Learned estimates of DFT results for materials that may not exist (not simulated directly):

scandium manganese antimonide Sc12Mn5Sb [Immm] / ML-r2SCAN / net magnetic moment μ 0.038 μB/atom
cobalt indium hafnium sulfide CoInHfS3 [Cmcm] / ML-r2SCAN / net magnetic moment μ 0.000 μB/atom
Mg8Co2Sn intermetallic [C2/m] / ML-r2SCAN / net magnetic moment μ 0.001 μB/atom
palladium beryllium germanide Pd4Be3Ge [Im-3m] / ML-r2SCAN / net magnetic moment μ 0.000 μB/atom
scandium gallium silicide Sc4Ga5Si2 [P2/m] / ML-r2SCAN / net magnetic moment μ 0.001 μB/atom
Sn4O2IBrH2 [Pmna] / ML-MS2 / net magnetic moment μ 0.000 μB/atom
Y2OSe2 [Pnma] / ML-r2SCAN / net magnetic moment μ 0.000 μB/atom
Be27TeS26 [F-43m] / ML-r2SCAN / net magnetic moment μ 0.000 μB/atom
Li6TaTe3SeI3 [R3] / ML-r2SCAN / net magnetic moment μ 0.000 μB/atom
NaHgReO4 [Cmcm] / ML-r2SCAN+rVV10 / net magnetic moment μ 0.000 μB/atom
palladium silicide Pd3Si [Pm-3n] / ML-r2SCAN / net magnetic moment μ 0.000 μB/atom
Y2Ni2Sn [P4/mbm] / ML-r2SCAN / net magnetic moment μ 0.000 μB/atom